Estimates, from a fitted model

Columns: ML-estimated band gap E_g [eV]; ML-estimated modulus of rigidity [gigapascals]; ML-estimated Debye temperature [K]
VZn₂Ir₀.₀₆Bi₀.₉₄O₆: 2.38, 32.2, 321
W0.8Te0.2S2O9: 3.80, 15.6, 268
ScMg₂H₇Pd: 1.48, 39.3, 483
Ga₂Mg₀.₉O₄Zn₀.₁: 5.33, 88, 611
Sm3FeSe3O3: 0.98, 36.9, 268
Rb₄CuCl₆: 2.38, 6.9, 162
Ba₂CaWS₆: 1.71, 23.4, 238
Hg₃PS₄Cl: 2.64, 14.4, 164
Sm₁.₉₄La₀.₀₆O₃: 4.96, 57, 369
Ga₀.₉₅In₀.₀₅As₀.₁₁₃Sb₀.₈₈₇: 0.63, 32.9, 271
Pb₀.₉₈Sr₀.₀₂TiO₃: 3.62, 46.7, 315
H₅O₃N: 4.84, 8.1, 324
Y₀.₅₆Lu₀.₄₄MnO₃: 1.12, 75, 469
Sr₂B₄H₂O₉: 6.35, 35.2, 448
Sr₂NiBr₂O₂: 2.64, 27.5, 249
Mn3O10Pb4: 1.59, 43.6, 289
Ge₂.₉₂Si₀.₀₈Bi₃O₁₀.₅: 3.54, 36.1, 310
RbScP₂S₇: 2.61, 11.6, 231
Dy₅AgS₈: 2.29, 33.8, 269
Sr₃Ca₁₆BeSi₂O₂₄: 6.05, 60, 543
LaZn₃N₃: 1.49, 75, 440
Cu₀.₄₅Ag₀.₄Li₀.₁InTe₂: 0.90, 15.9, 173
Ba₃Mg₂S₄Se: 3.45, 26.5, 263
CsEr2Ag3O5: 2.91, 31.9, 246